At the ML-HSE06 level, Tl$_{3}$Co$_{2}$Br$_{8}$ in C2/m shows an estimated energy band gap of 0.00 eV.

According to ML-HSE06, PdSnS$_{2}$ in R-3 has an estimated energy band gap of 0.09 eV.

According to ML-HSE06, Li$_{3}$SiSn$_{8}$Po$_{2}$Se$_{10}$ in C2/m has an estimated energy band gap of 0.00 eV.

According to ML-HSE06, CsSc$_{2}$PaS$_{4}$ in P-6m2 has an estimated energy band gap of 0.00 eV.

At the ML-HSE06 level, Cs$_{2}$PdAuO$_{4}$ in Amm2 shows an estimated energy band gap of 1.78 eV.

At the ML-HSE06 level, Ba3Hf2ZrO9 in P-3m1 shows an estimated energy band gap of 5.08 eV.

According to ML-HSE06, NaLiV$_{4}$Sb$_{2}$O$_{16}$ in P222 has an estimated energy band gap of 4.08 eV.

According to ML-HSE06, TmIn$_{7}$Se$_{20}$ in Cm (remark: 4f levels left out) has an estimated energy band gap of 1.56 eV.

According to ML-HSE06, LiSnIn$_{7}$ in P-43m has an estimated energy band gap of 0.00 eV.

At the ML-HSE06 level, HgI$_{7}$ in P-1 shows an estimated energy band gap of 1.64 eV.

At the ML-HSE06 level, Rb$_{2}$Ba$_{3}$Sr$_{8}$Te$_{12}$ in R-3m shows an estimated energy band gap of 2.42 eV.

At the ML-evGW0 level, Na$_{2}$SbAsSe$_{4}$ in P1 shows an estimated energy band gap of 1.96 eV.

According to ML-G0W0 with spin-orbit coupling, NaTl$_{5}$I$_{6}$ in C2/m has an estimated energy band gap of 3.11 eV.

According to ML-G0W0 with spin-orbit coupling, Na2SnTe5 in I4/mcm has an estimated energy band gap of 0.68 eV.

According to ML-HSE06, SmEuCuS3 in C2/c (remark: 4f levels left out) has an estimated energy band gap of 1.27 eV.

According to ML-HSE06, KLi$_{3}$Ti$_{2}$F$_{12}$ in R-3c has an estimated energy band gap of 6.89 eV.